Estimates for ideal, clean interfaces

cubic Ag(100)/cubic ZnSe(100) | surrogate r²SCAN+rVV10 (remark: this method failed a lab check: work of separation) | separation work 0.95 J/m²
cubic PtSn$_{2}$(110)/orthorhombic BaCu$_{2}$Se$_{2}$(001) | surrogate r²SCAN+rVV10 (remark: this method failed a lab check: work of separation) | separation work 1.26 J/m²
cubic LuIr$_{2}$(100)/cubic MgIn$_{2}$S$_{4}$(100) | surrogate r²SCAN+rVV10 (remark: this method failed a lab check: work of separation) | separation work 2.6 J/m²
tetragonal Pt$_{2}$Si(101)/tetragonal Hf$_{3}$Te$_{2}$(001) | surrogate r²SCAN+rVV10 | separation work 0.89 J/m²
hexagonal AuSn(10$\bar{1}$1)/hexagonal ZrB$_{2}$(10$\bar{1}$1) | surrogate r²SCAN+rVV10 | separation work 2.29 J/m²
cubic Nb$_{3}$Sn(111)/cubic Cs$_{2}$TeCl$_{6}$(111) | surrogate r²SCAN+rVV10 (remark: this method failed a lab check: work of separation) | separation work 1.43 J/m²
hexagonal Zr$_{5}$Si$_{3}$(0001)/hexagonal Ti$_{2}$AlC(0001) | surrogate r²SCAN+rVV10 | separation work 4.03 J/m²
Pt3Sn(111) on VC(001) (rock salt structure) | surrogate r²SCAN+rVV10 (remark: this method has passed no lab check, and failed one on pairs that react) | ideal work of separation (W$_{sep}$) 2.11 J/m²
Fd-3m MgAl2O4(111) on R-3m Ba3V2O8(0001) | surrogate r²SCAN+rVV10 | separation work 2.26 J/m²
cubic YSe(100)/hexagonal Zr$_{2}$InN(0001) | surrogate r²SCAN+rVV10 | separation work 1.86 J/m²
C2/m Nb6C5(11-1) on R-3m Ti8C5(01-15) | surrogate r²SCAN+rVV10 | separation work 4.29 J/m²
P-3m1 HfSe2(0001) on Fm-3m Rb2TeCl6(111) | surrogate r²SCAN+rVV10 | separation work 0.23 J/m²